Estimates, from a fitted model

Columns: ML-estimated Debye temperature [K]; ML-estimated mean atomic volume [Å³]; ML-estimated thermal conductivity [W/mK]
MoSnSe2 [P63/mmc], 210, 22.6, 6.9
Nb3NiC2, 487, 12.46, 19.1
ErNbTa, 174, 21.7, 14.4
Sc₃Mn₃Ga₇Ge₅, 369, 16.49, 9.0
Ce2Ru3Si5, 365, 16.95, 3.37
Pt₅Si₁₆Pd₁₀, 349, 14.70, 25.4
Mg(TeMo)₃, 207, 23.9, 2.13
Ta₅AlSn₂, 280, 18.10, 10.2